Compound	Functional	Remark	Work of separation [J m⁻²]
IrGe(101)/GeSe(100) interface	ML-r²SCAN+rVV10	this method failed a lab check	1.24
TaAs(103)/Sr₂NI(0001) interface	ML-r²SCAN+rVV10	this method failed a lab check	0.26
TbNiSb(110)/Nd₂O₂S(0001) interface	ML-r²SCAN+rVV10	this method failed a lab check	1.15
Hf₂Si(001)/CdBr₂(0001) [4H polytype] interface	ML-r²SCAN+rVV10	this method failed a lab check	1.11
CuAlSe₂(103)/Li₂O(111) interface	ML-r²SCAN+rVV10	this method failed a lab check	0.50
NdSF(001)/CaF₂(110) interface	ML-r²SCAN+rVV10	this method failed a lab check	0.48
AlGa₃N₄(010) [wurtzite (11-20)]/CdSnP₂(100) interface	ML-r²SCAN+rVV10	this method failed a lab check	1.04
RbLaO₂(0001)/In₄Se₃(010) interface	ML-r²SCAN+rVV10	this method failed a lab check	0.27